{"compound": "La4As2O4S5", "space_group": "P1", "method": "ML-r2SCAN shifted to the HSE06 gap", "photon energy at which the direct absorption coefficient reaches 1 μm⁻¹ [eV]": 2.86}
{"compound": "Ga2Si5Ni5Ag6Pt2", "space_group": "Cm", "method": "ML-r²SCAN", "B/G": 3.50}